Estimated by a model fitted to DFT

a film of Ti(101̄0) on ZnSnF₆(011̄2) was studied in ML-predicted r²SCAN+rVV10 (remark: this method failed a lab check: work of separation), where its interfacial work of separation equals 4.39 J/m^2.
Within ML-predicted r²SCAN+rVV10, a film of LaCd(110) on TmOI(001) (remark: this method failed a lab check: work of separation) is found to have an interfacial work of separation of 0.87 J/m^2.
a film of NbGa₃(112) on Ni(100) was studied in ML-predicted r²SCAN+rVV10, where its interfacial work of separation equals 3.94 J/m^2.
a film of FePt(001) on YCu₅(112̄1) was studied in ML-predicted r²SCAN+rVV10, where its interfacial work of separation equals 3.65 J/m^2.
Within ML-predicted r²SCAN+rVV10, a film of TaSi₂(101̄0) on trigonal SiO₂(011̄1) (remark: this method failed a lab check: work of separation) is found to have an interfacial work of separation of 2.33 J/m^2.
a film of AlB2-type YSi₂(101̄1) on VN(100) was studied in ML-predicted r²SCAN+rVV10, where its interfacial work of separation equals 1.17 J/m^2.
a film of Cu₂CdSnS₄(001) on NaCl(100) was studied in ML-predicted r²SCAN+rVV10, where its interfacial work of separation equals 0.35 J/m^2.
a film of HfMo₂(110) on Rh(110) was studied in ML-predicted r²SCAN+rVV10, where its interfacial work of separation equals 6.27 J/m^2.
Within ML-predicted r²SCAN+rVV10, a film of CoSi(100) on Pm(0001) is found to have an interfacial work of separation of 3.4 J/m^2.
Within ML-predicted r²SCAN+rVV10, a film of FePt(001) on CoSi₂(111) is found to have an interfacial work of separation of 3.96 J/m^2.
a film of LiTl(100) on W₂C(111) was studied in ML-predicted r²SCAN+rVV10, where its interfacial work of separation equals 2.64 J/m^2.
a film of CoAl(100) on ZnAs₂(100) was studied in ML-predicted r²SCAN+rVV10 (remark: this method failed a lab check: work of separation), where its interfacial work of separation equals 3.13 J/m^2.